{"compound": "Co62Na18B20 glass (at.%)", "method": "ML-DFT-r2SCAN", "remark": "a learned potential made the glass; the modulus is about 15% above a fully relaxed glass's", "Young's modulus [GPa]": 89}